# Machine-learning estimates for possibly hypothetical materials (not simulated directly)

We ran ML-r²SCAN on a stack with a mixed oxide of radium (50%) and strontium (50%) between amorphous SiO₂ and amorphous HfO₂ (remark: a learned potential made the glass; this method failed a lab check; the HfO2 is largely crystalline) and found that its ΔVT is -1.201 V. When a stack with a mixed oxide of dysprosium (50%) and tungsten (50%) between amorphous SiO₂ and amorphous HfO₂ is calculated with ML-r²SCAN (remark: a learned potential made the glass; this method failed a lab check; the HfO2 is largely crystalline), the ΔVT is -0.214 V. When amorphous SiO2/HfO2 with an oxide layer of 75% Ca and 25% Pr is calculated with ML-r²SCAN (remark: a learned potential made the glass; this method failed a lab check; the HfO2 is largely crystalline), the ΔVT is -0.824 V. When an amorphous SiO₂–HfO₂ dielectric stack whose As–Sn–O interlayer contains 3.6×10¹⁴ cations per square centimetre (50% As and 50% Sn) is calculated with ML-r²SCAN (remark: a learned potential made the glass; this method failed a lab check; the HfO2 is largely crystalline), the ΔVT is -0.192 V. When a stack with a mixed oxide of thulium (50%) and titanium (50%) between amorphous SiO₂ and amorphous HfO₂ is calculated with ML-r²SCAN (remark: a learned potential made the glass; this method failed a lab check; the HfO2 is largely crystalline), the ΔVT is -0.104 V. When an amorphous SiO₂–HfO₂ dielectric stack whose P–Nb–O interlayer contains 3.6×10¹⁴ cations per square centimetre (50% P and 50% Nb) is calculated with ML-r²SCAN (remark: a learned potential made the glass; this method failed a lab check; the HfO2 is largely crystalline), the ΔVT is -0.392 V. We ran ML-r²SCAN on amorphous SiO2/HfO2 with an oxide layer of 75% Al and 25% Ti (remark: a learned potential made the glass; this method failed a lab check; the HfO2 is largely crystalline) and found that its ΔVT is 0.170 V. We ran ML-r²SCAN on NbO_x-inserted amorphous SiO₂/HfO₂ at a cation dose of 10.9×10¹⁴ cm⁻² (remark: a learned potential made the glass; this method failed a lab check; the HfO2 is largely crystalline) and found that its ΔVT is -0.238 V. When amorphous SiO2/HfO2 with an oxide layer of 75% Eu and 25% Ga is calculated with ML-r²SCAN (remark: a learned potential made the glass; this method failed a lab check; the HfO2 is largely crystalline), the ΔVT is -0.326 V. We ran ML-r²SCAN on the amorphous SiO₂/HfO₂ interface modified by a layer of silver oxide (remark: a learned potential made the glass; this method failed a lab check; the HfO2 is largely crystalline) and found that its ΔVT is -0.945 V. We ran ML-r²SCAN on amorphous SiO2/HfO2 with an oxide layer of 50% Ge and 50% W (remark: a learned potential made the glass; this method failed a lab check; the HfO2 is largely crystalline) and found that its ΔVT is -0.198 V. When a stack with a mixed oxide of beryllium (75%) and indium (25%) between amorphous SiO₂ and amorphous HfO₂ is calculated with ML-r²SCAN (remark: a learned potential made the glass; this method failed a lab check; the HfO2 is largely crystalline), the ΔVT is 0.057 V. When a stack with a mixed oxide of gallium (50%) and niobium (50%) between amorphous SiO₂ and amorphous HfO₂ is calculated with ML-r²SCAN (remark: a learned potential made the glass; this method failed a lab check; the HfO2 is largely crystalline), the ΔVT is 0.001 V. When a stack with a mixed oxide of holmium (50%) and praseodymium (50%) between amorphous SiO₂ and amorphous HfO₂ is calculated with ML-r²SCAN (remark: a learned potential made the glass; this method failed a lab check; the HfO2 is largely crystalline), the ΔVT is -0.489 V. We ran ML-r²SCAN on a stack with a mixed oxide of lead (50%) and zirconium (50%) between amorphous SiO₂ and amorphous HfO₂ (remark: a learned potential made the glass; this method failed a lab check; the HfO2 is largely crystalline) and found that its ΔVT is -0.528 V. When a stack with a mixed oxide of magnesium (50%) and vanadium (50%) between amorphous SiO₂ and amorphous HfO₂ is calculated with ML-r²SCAN (remark: a learned potential made the glass; this method failed a lab check; the HfO2 is largely crystalline), the ΔVT is -0.202 V.